# ML estimates for possibly hypothetical materials (not first-principles results)

When Cu2NiO4 in Fd-3m is calculated with ML-r²SCAN, the magnetisation is 0.31 T.